Values estimated by a neural network for possibly hypothetical materials

compound & symmetry & case & theory & remark & result \\
\hline
Ca3SnF2 & Cmcm & - & ML-r2SCAN & - & hole mass 1.01 m_e \\
K25 Nb7 O32 Sn1 & P1 & - & ML-HSE06 & - & estimated band gap 4.40 eV \\
MoSe$_2$ monolayer/Ag(100) & - & - & ML-r2SCAN+rVV10 & - & unrelaxed work of separation 0.75 J/m² \\
In1 Sb2 Se3 & P$\bar{1}$ & ($\bar{1}$11) slab & ML-r2SCAN+rVV10 & - & ionization potential 5.00 eV \\
BiTeS4 & C2 & - & ML-r2SCAN+rVV10 & without LO-TO splitting & top optical phonon 383 cm⁻¹ \\
Ca1 Se6 Y5 & C2/m & (131) slab & ML-r2SCAN & - & work function 2.46 eV \\
F8 Mn3 O1 & Cc & - & ML-r2SCAN+U and HSE06 & - & static permittivity 6.8 \\
tetragonal TaP(001) deposited on tetragonal MgF$_2$(100) & - & - & ML-r2SCAN+rVV10 with HSE06 band edges & this method failed a lab check & electron barrier 2.47 eV \\
ScN(001)/Au(111) interface & - & - & ML-r2SCAN+rVV10 & this method failed a lab check & work of separation 1.34 J/m² \\
SnSe(100) [Pnma] with an orthorhombic TaVO$_5$(100) overlayer & - & - & ML-r2SCAN+rVV10 with HSE06 band edges & - & valence offset (film less substrate) -3.48 eV \\
monoclinic HfSe$_3$(001) with a phase III KNO$_3$(11$\bar{2}$0) overlayer & - & - & ML-r2SCAN+rVV10 with HSE06 band edges & - & valence offset (film less substrate) -1.90 eV \\
B8 Ba4 O24 Si1 Ti3 & R$\bar{3}$c & - & ML-HSE06 & - & estimated band gap 4.35 eV \\
Hf3Rh5 on GaP(001) & - & - & ML-r2SCAN with HSE06 band edges & this method failed a lab check & electron barrier 1.10 eV \\
cubic GaAs(100) with an orthorhombic CaSO$_4$(100) overlayer, coincidence cell 2 & - & - & ML-r2SCAN+rVV10 with HSE06 band edges & - & valence offset (film less substrate) -4.59 eV \\
K2 O4 Ra2 Zn1 & R$\bar{3}$m & - & ML-HSEsol & - & energy of formation -1.82 eV per atom \\
C14 O6 Si17 & P2$_1$ & (10$\bar{2}$) slab & ML-r2SCAN & - & surface energy 2.49 J/m² \\